Machine-learning estimates, not calculations

Crystal	Symmetry	Case	Method	Remark	Result
zinc-blende GaAs	F-43m	nearest-neighbor pair of an extra, interstitial K atom and an extra, interstitial Cu atom	estimated HSE06	-	fixed-charge binding energy for Cu_i(+1) + K_i(+1) → Cu_i–K_i(+2) -0.12 eV
monoclinic HfO2	-	complex of one Na atom in an interstitial position and Na at an interstitial site at nearest-neighbour separation	ML-predicted HSE06	shallow levels aren't counted	ε(0/-1) above the valence band maximum 5.69 eV
MgO	Fm-3m	Ag substituting for Mg in the first coordination shell of Be on the Mg sublattice	surrogate HSE06	-	binding energy (attraction positive) for Ag_Mg(+1) + Be_Mg(+1) → Ag_Mg–Be_Mg(+2) 0.13 eV
hafnon, HfSiO4	-	La_Hf-Y_Hf complex	ML-predicted HSE06	-	pair binding energy (La_Hf(+1) + Y_Hf(-1) → La_Hf–Y_Hf(0)) 0.29 eV